Values estimated by a neural network for possibly hypothetical materials (not first-principles results).

When trigonal As2 Sr1 Zn2 in P-3m1 is calculated with ML-r2SCAN + spin-orbit coupling, the coefficient α of the SOC-induced valence-band spin splitting is 0.000 eV Å. We ran ML-r2SCAN + spin-orbit coupling on Sr5Li2CaIn2Te9 in P3m1 and found that its coefficient α of the SOC-induced valence-band spin splitting is 0.166 eV Å. When monoclinic Br5 Cs6 I1 in C2/m is calculated with ML-r2SCAN + spin-orbit coupling, the coefficient α of the SOC-induced valence-band spin splitting is 0.000 eV Å. When cubic Ba1 Bi1 Cl7 in Pa-3 is calculated with ML-r2SCAN + spin-orbit coupling, the coefficient α of the SOC-induced valence-band spin splitting is 0.000 eV Å. We ran ML-r2SCAN + spin-orbit coupling on Li5PSe4F2 in Amm2 and found that its coefficient α of the SOC-induced valence-band spin splitting is 0.135 eV Å. When triclinic C8H20IrBiBr5N in P-1 is calculated with ML-r2SCAN + spin-orbit coupling, the coefficient α of the SOC-induced valence-band spin splitting is 0.000 eV Å. We ran ML-r2SCAN + spin-orbit coupling on triclinic Ge13 H14 N6 O3 in P-1 and found that its coefficient α of the SOC-induced valence-band spin splitting is 0.000 eV Å. We ran ML-r2SCAN + spin-orbit coupling on triclinic Br8 K1 Li2 Nb1 in P-1 and found that its coefficient α of the SOC-induced valence-band spin splitting is 0.000 eV Å. When triclinic B12 H12 N2 Te2 in P-1 is calculated with ML-r2SCAN + spin-orbit coupling, the coefficient α of the SOC-induced valence-band spin splitting is 0.000 eV Å. When monoclinic Ca1 Cl5 Ir1 in C2/c is calculated with ML-r2SCAN + spin-orbit coupling, the coefficient α of the SOC-induced valence-band spin splitting is 0.000 eV Å. We ran ML-r2SCAN + spin-orbit coupling on tetragonal Ba11 O18 S1 Si4 in I4/mmm and found that its coefficient α of the SOC-induced valence-band spin splitting is 0.000 eV Å. We ran ML-r2SCAN + spin-orbit coupling on Li11H8FAsO in P-1 and found that its coefficient α of the SOC-induced valence-band spin splitting is 0.000 eV Å. We ran ML-r2SCAN + spin-orbit coupling on tetragonal As1 Dy1 O1 S2 in P4/nmm and found that its coefficient α of the SOC-induced valence-band spin splitting is 0.000 eV Å. We ran ML-r2SCAN + spin-orbit coupling on orthorhombic Ba2 In1 S5 Y1 in Cmc21 and found that its coefficient α of the SOC-induced valence-band spin splitting is 0.091 eV Å. When rhombohedral B14 Ge1 Mn2 Mo7 S32 in R3m is calculated with ML-r2SCAN + spin-orbit coupling, the coefficient α of the SOC-induced valence-band spin splitting is 0.063 eV Å. We ran ML-r2SCAN + spin-orbit coupling on rhombohedral F1 Ir1 O1 in R3m and found that its coefficient α of the SOC-induced valence-band spin splitting is 0.534 eV Å. We ran ML-r2SCAN + spin-orbit coupling on Sr2OsH6 in Fm-3m and found that its coefficient α of the SOC-induced valence-band spin splitting is 0.000 eV Å. We ran ML-r2SCAN + spin-orbit coupling on Ba4Se3Te in Pm and found that its coefficient α of the SOC-induced valence-band spin splitting is 0.084 eV Å. We ran ML-r2SCAN + spin-orbit coupling on monoclinic Au3 I8 Rb3 in C2/c and found that its coefficient α of the SOC-induced valence-band spin splitting is 0.000 eV Å. When LiNbO3 in Pnma is calculated with ML-r2SCAN + spin-orbit coupling, the coefficient α of the SOC-induced valence-band spin splitting is 0.000 eV Å. When SrGa4Sb2O12 in I4/m is calculated with ML-r2SCAN + spin-orbit coupling, the coefficient α of the SOC-induced valence-band spin splitting is 0.000 eV Å. We ran ML-r2SCAN + spin-orbit coupling on monoclinic Ag2 F8 Pt1 in C2/m and found that its coefficient α of the SOC-induced valence-band spin splitting is 0.000 eV Å. We ran ML-r2SCAN + spin-orbit coupling on Ba5Er2O4S8 in P-1 and found that its coefficient α of the SOC-induced valence-band spin splitting is 0.000 eV Å. We ran ML-r2SCAN + spin-orbit coupling on RaNbAsO6 in P312 and found that its coefficient α of the SOC-induced valence-band spin splitting is 0.192 eV Å. We ran ML-r2SCAN + spin-orbit coupling on triclinic Ge18 K2 N2 O4 S4 Si26 in P-1 and found that its coefficient α of the SOC-induced valence-band spin splitting is 0.000 eV Å. When hexagonal Ba1 H3 Na1 Pt1 in P63/mmc is calculated with ML-r2SCAN + spin-orbit coupling, the coefficient α of the SOC-induced valence-band spin splitting is 0.000 eV Å. We ran ML-r2SCAN + spin-orbit coupling on monoclinic Ba4 F2 Ge1 O5 S2 Sb2 in C2 and found that its coefficient α of the SOC-induced valence-band spin splitting is 0.122 eV Å. We ran ML-r2SCAN + spin-orbit coupling on Rb2NaAgO2 in Pnnm and found that its coefficient α of the SOC-induced valence-band spin splitting is 0.000 eV Å. We ran ML-r2SCAN + spin-orbit coupling on orthorhombic Cl2 H12 In4 O1 Si5 Zn1 in I222 and found that its coefficient α of the SOC-induced valence-band spin splitting is 0.119 eV Å. When orthorhombic N7 Pa3 Se3 Th3 in Imm2 is calculated with ML-r2SCAN + spin-orbit coupling, the coefficient α of the SOC-induced valence-band spin splitting is 0.181 eV Å. When monoclinic Ba1 Ca1 S4 Sn1 in P21/m is calculated with ML-r2SCAN + spin-orbit coupling, the coefficient α of the SOC-induced valence-band spin splitting is 0.000 eV Å. We ran ML-r2SCAN + spin-orbit coupling on PbNp2Mn2O9 in Cmcm and found that its coefficient α of the SOC-induced valence-band spin splitting is 0.000 eV Å.